# Properties predicted by machine learning for possibly hypothetical materials

## Al2P4Sr3 in C2/c, S-for-P substitution
ML-r2SCAN with HSE06 band edges results
remark: further charges may be stable
acceptor ionization energy (0/-): 2.02 eV

## Rb2Te3 in Pnma, P-for-Te substitution
ML-HSE06 results
remark: further charges may be stable
acceptor ionization energy (0/-): 1.05 eV

## Hf3Mg10ZrNb2O23 in P4, Nb on Zr's site
ML-HSE06 results
remark: further charges may be stable
acceptor ionization energy (0/-): 4.54 eV

## CuLa3Se7Sn in P63, Sb-for-Sn substitution
ML-r2SCAN+rVV10 with HSE06 band edges results
remark: further charges may be stable
acceptor ionization energy (0/-): 1.27 eV

## As2Se3 in P21/c, Se on As's site
ML-DD-RSH-CAM results
remark: further charges may be stable
acceptor ionization energy (0/-): 1.17 eV

## Se3Y2 in C2/m, Y vacancy
ML-HSE06 results
remark: further charges may be stable
acceptor ionization energy (0/-): 0.46 eV

## Sc2O3 in R-3c, Y on Sc's site
ML-PBE0 results
remark: further charges may be stable
acceptor ionization energy (0/-): 6.20 eV

## Be2STe in I-42d, Li-for-Be substitution
ML-HSE06 results
remark: further charges may be stable
acceptor ionization energy (0/-): 0.51 eV

## orthorhombic As2O5, C-for-As substitution
ML-HSE06 results
remark: further charges may be stable
acceptor ionization energy (0/-): 1.49 eV

## BaClF in P1, Cl vacancy
ML-DD-RSH-CAM results
remark: further charges may be stable
acceptor ionization energy (0/-): 7.74 eV

## Ag3S4Ta in P-43m, N-for-S substitution
ML-HSE06 results
remark: further charges may be stable
acceptor ionization energy (0/-): 0.76 eV

## AgAlTe4Zn2 in I-42m, In-for-Al substitution
ML-r2SCAN+rVV10 with HSE06 band edges results
remark: further charges may be stable
acceptor ionization energy (0/-): 2.06 eV

## Ca2MgO3 in P-3m1, Li-for-Mg substitution
ML-HSE06 results
remark: further charges may be stable
acceptor ionization energy (0/-): 0.54 eV

## Ge2SSe in P21/m, N-for-Se substitution
ML-r2SCAN+rVV10 with HSE06 band edges results
remark: further charges may be stable
acceptor ionization energy (0/-): 0.17 eV

## Pd3Se8V2 in Pbam, Pd vacancy
ML-r2SCAN with HSE06 band edges results
remark: further charges may be stable
acceptor ionization energy (0/-): 0.59 eV

## GeTe in P42nm, Ge vacancy
ML-HSE06 results
remark: further charges may be stable
acceptor ionization energy (0/-): 0.00 eV

## KCuFe2Se4·H2O in P41, Li-for-Fe substitution
ML-r2SCAN with HSE06 band edges results
remark: further charges may be stable
acceptor ionization energy (0/-): 0.42 eV

## CuO3Sc in R3c, Sc vacancy
ML-HSE06 results
remark: further charges may be stable
acceptor ionization energy (0/-): 1.13 eV

## Cu2MgS3SeSi in Cm, I-for-S substitution
ML-HSE06 results
remark: further charges may be stable
acceptor ionization energy (0/-): 2.20 eV

## Ge2MgSe5 in C2221, Ge vacancy
ML-r2SCAN with HSE06 band edges results
remark: further charges may be stable
acceptor ionization energy (0/-): 1.54 eV

## Hf3K2O8 in Pmmn, K vacancy
ML-r2SCAN with HSE06 band edges results
remark: further charges may be stable
acceptor ionization energy (0/-): 1.16 eV

## As3Cd2PS2 in C2, O-for-As substitution
ML-r2SCAN+rVV10 with HSE06 band edges results
remark: further charges may be stable
acceptor ionization energy (0/-): 0.99 eV

## PoSe3Zn4 in P-4, Po vacancy
ML-DD-RSH-CAM results
remark: further charges may be stable
acceptor ionization energy (0/-): 1.81 eV

## AgCuO4Y2 in P-1, native Ag interstitial
ML-HSE06 results
remark: further charges may be stable
acceptor ionization energy (0/-): 2.53 eV

## CsSe3Sn in P-1, N-for-Se substitution
ML-HSE06 results
remark: further charges may be stable
acceptor ionization energy (0/-): 1.50 eV

## AsGdO4 in C2/c, N-for-O substitution
ML-r2SCAN with HSE06 band edges results
remark: further charges may be stable
acceptor ionization energy (0/-): 2.72 eV

## BaMo4O16P2 in I-42m, Ta-for-Mo substitution
ML-r2SCAN with HSE06 band edges results
remark: further charges may be stable
acceptor ionization energy (0/-): 2.56 eV

## BrLaO in R-3m, N-for-O substitution
ML-HSE06 results
remark: further charges may be stable
acceptor ionization energy (0/-): 1.68 eV

## SbZn in Pbca, Sn-for-Sb substitution
ML-HSE06 results
remark: further charges may be stable
acceptor ionization energy (0/-): 0.00 eV

## PtSbTb in F-43m, Sn-for-Sb substitution
ML-r2SCAN with HSE06 band edges results
remark: further charges may be stable; 4f levels left out
acceptor ionization energy (0/-): 0.01 eV

## IrPTe in Pbca, O-for-P substitution
ML-r2SCAN with HSE06 band edges results
remark: further charges may be stable
acceptor ionization energy (0/-): 1.20 eV

## Se3TeZn4 in R3m, Fe-for-Zn substitution
ML-r2SCAN with HSE06 band edges results
remark: further charges may be stable
acceptor ionization energy (0/-): 1.57 eV